Machine-learning estimates, not calculations

{"formula": "zinc oxide (ZnO)", "case": "Se–vacancy pair moving on the O sublattice, +2 charge state", "xc": "ML-predicted r²SCAN", "migration barrier [eV]": 1.81}
{"formula": "gallium nitride (GaN)", "case": "Zr-Ga pair (Zr_Ga–Gaᵢ)", "xc": "ML-estimated HSE06", "remark": "shallow levels aren't counted", "(2+/1+) CTL above the VBM [eV]": 2.79}
{"formula": "anatase (titanium dioxide)", "case": "Si-Y pair (Si_Ti–Y_Ti)", "xc": "ML-predicted HSE06", "binding energy Eb (positive if bound) for neutral defects [eV]": 0.34}
{"formula": "hafnium silicate (HfSiO₄)", "sg": "I4₁/amd", "case": "Mg-P pair (Mg_Si–P_Si)", "xc": "ML-estimated HSE06", "remark": "shallow levels aren't counted", "(2+/1+) CTL above the VBM [eV]": 0.42}
{"formula": "hexagonal germanium dioxide", "case": "Hf-Ti pair (Hf_Ge–Ti_Ge)", "xc": "ML-predicted HSE06", "binding energy Eb (positive if bound) for Hf_Ge (q = 0) + Ti_Ge (q = +1) → (Hf_Ge-Ti_Ge) (q = +1) [eV]": 0.39}
{"formula": "α-alumina", "case": "Sn-Sn pair (Sn_Al–Sn_Al)", "xc": "ML-predicted HSE06", "binding energy Eb (positive if bound) for Sn_Al (q = +1) + Sn_Al (q = +1) → (Sn_Al-Sn_Al) (q = +2) [eV]": -0.47}
{"formula": "monoclinic zirconia", "case": "Co diffusing interstitially, +2 charge state", "xc": "ML-predicted HSE06", "migration barrier [eV]": 3.1}
{"formula": "germanium (Ge)", "case": "S-Li pair (S_Ge–Liᵢ)", "xc": "surrogate HSE06", "binding energy Eb (positive if bound) for S_Ge (q = 0) + Liᵢ (q = +1) → (S_Ge-Liᵢ) (q = +1) [eV]": 0.61}
{"formula": "4H-silicon carbide", "case": "B-Pd pair (B_Si–Pd_Si)", "xc": "estimated HSE06", "remark": "shallow levels aren't counted", "(2−/3−) CTL above the VBM [eV]": 2.85}
{"formula": "silicon (Si)", "case": "Co-Co pair (Coᵢ–Coᵢ)", "xc": "ML-HSE06", "binding energy Eb (positive if bound) for Coᵢ (q = 0) + Coᵢ (q = 0) → (Coᵢ-Coᵢ) (q = 0) [eV]": 0.52}
{"formula": "quartz (silica)", "sg": "P3₂21", "case": "Re-Re pair (Re_Si–Re_Si)", "xc": "ML-predicted HSE06", "remark": "shallow levels aren't counted", "(4+/2+) CTL above the VBM [eV]": 0.82}
{"formula": "monoclinic hafnium oxide", "case": "B-Ti pair (B_Hf–Ti_Hf)", "xc": "ML-estimated HSE06", "remark": "shallow levels aren't counted", "(2+/1+) CTL above the VBM [eV]": 0.3}
{"formula": "gallium phosphide (GaP)", "case": "Al-Li pair (Al_Ga–Li_Ga)", "xc": "ML-HSE06", "binding energy Eb (positive if bound) for neutral defects [eV]": 0.06}
{"formula": "rutile tin dioxide", "sg": "P4₂/mnm", "case": "W-K pair (W_Sn–Kᵢ)", "xc": "ML-predicted HSE06", "binding energy Eb (positive if bound) for neutral defects [eV]": 0.16}
{"formula": "2H-molybdenum disulfide", "sg": "P6₃/mmc", "case": "Be-Na pair (Be_Mo–Naᵢ)", "xc": "surrogate HSE06", "remark": "shallow levels aren't counted", "(0/1−) CTL above the VBM [eV]": 0.12}
{"formula": "rhombohedral perovskite lanthanum aluminate", "case": "Ge-vacancy pair (Ge_Al–V_Al)", "xc": "ML-HSE06", "remark": "shallow levels aren't counted", "(2+/1+) CTL above the VBM [eV]": 0.6}